Predictions of a model fitted to DFT for materials that may not exist (not first-principles results):

## CaCd2ZnSe4 (I-4)
ML-r2SCAN+rVV10 results
C33: 53 GPa

## Ba13In4Cu3Au2 (Cmm2, #35)
ML-r²SCAN results
C33: 29 GPa

## Mn5Cu2H9 (I4/mcm, #140)
ML-r²SCAN results
C33: 153 GPa

## MgHgS2 (R3m, #160)
ML-r²SCAN results
C33: 98 GPa

## CaSnSi2O7 (C2, #5)
ML-r²SCAN results
C33: 248 GPa

## Ti2WSi2 (P4/mbm, #127)
ML-r²SCAN results
C33: 296 GPa

## MgRh2Al9 (P6/mmm, #191)
ML-r²SCAN results
C33: 173 GPa

## SmAg2B2 (I4/mmm, #139)
ML-r²SCAN results
C33: 192 GPa

## Ba2Ir3PdSn4 (P-4m2, #115)
ML-r²SCAN results
C33: 124 GPa

## Sc3Mg3InCuGe (P-6, #174)
ML-r²SCAN results
C33: 101 GPa

## Sr8GaZn2 (C2/m, #12)
ML-r²SCAN results
C33: 29 GPa

## Y3MgRu (Fmmm, #69)
ML-r²SCAN results
C33: 82 GPa

## Hf5Ti6Ni2Ru4 (C2/c)
ML-r²SCAN results
C33: 244 GPa

## AgPd8Ru4Au7 (I4/mmm, #139)
ML-r²SCAN results
C33: 220 GPa

## LaCaPd2B4 (Amm2, #38)
ML-r²SCAN results
C33: 200 GPa

## FePdP6 (C2/m, #12)
ML-r²SCAN results
C33: 290 GPa